Machine-learning estimates, not calculations

Mn substituting for Hf and the Cu interstitial on neighbouring sites in monoclinic HfO2 was studied in ML-predicted HSE06 (remark: shallow levels aren't counted), where its +1/0 level relative to the VBM equals 2.13 eV.